Formula  Space group  Method  Electron mass parallel to the c-axis [m0]
Pu6Ge4Br3N7O8  P-1  ML-r2SCAN+rVV10  12
BaCdZn2Se4  I-42m  ML-r2SCAN+rVV10  0.20
Na2TcBr4  Cmmm  ML-r2SCAN+U+rVV10  2.4
Ca14MnBO16  P2_1/m  ML-r2SCAN+U  0.6
Na2GaLaS4  I-4  ML-DFT-r2SCAN  1.2
YMgTiS4  Imma  ML-DFT-r2SCAN  1.0
AsSe2  C2  ML-DFT-r2SCAN  0.5
BaAl2Te4  I422  ML-r2SCAN+rVV10  0.28
Hg2CdZnS4  I-4  ML-r2SCAN+rVV10  0.11
La3BiS6  Cmc2_1  ML-r2SCAN+rVV10  1.5
Ca3ZrI8  R-3m  ML-r2SCAN+U+rVV10  4
Mg2MnIO6  R3  ML-DFT-r2SCAN  2.3
C11H13NO3S  P-1  ML-r2SCAN+rVV10  5
Bi2TeSeCl2  P3m1  ML-r2SCAN+rVV10  1.8
K2CdSn  Cmcm  ML-DFT-r2SCAN  0.5
NaSrLiYH7  P2/c  ML-DFT-r2SCAN  0.9
Sr4ZrV2Co2O13  P2_12_12  ML-r2SCAN+U  3
Rb2GeTeO6  R3  ML-DFT-r2SCAN  0.8
Ra4Ge3S9Cl2  P6_3  ML-r2SCAN+rVV10  0.4
Ba3CaZrSn3O12  Pc  ML-DFT-r2SCAN  0.4
Li2NiMn3O8  R-3m  ML-r2SCAN+U  1.8
C21H15BiO6  R3  ML-r2SCAN+rVV10  4
BaGe3Br8  P21212  ML-r2SCAN+rVV10  1.4
YBeSiN3  Cc  ML-DFT-r2SCAN  1.0
Fe3Ni2SO3F8  Cc  ML-r2SCAN+U  7
C15H15BrN4  P21/m  ML-r2SCAN+rVV10  5
CaBa2S3  P-3m1  ML-DFT-r2SCAN  0.5
InAl3Te4  P6_3mc  ML-r2SCAN+rVV10  0.8
Mg3NiO4  R-3m  ML-DFT-r2SCAN  7
LaBi7Sc7SbO24  R3  ML-DFT-r2SCAN  0.9
Rb3Li(TeO3)2  P-3m1  ML-DFT-r2SCAN  3
Rb6Ba2InCl11  P-1  ML-r2SCAN+rVV10  1.1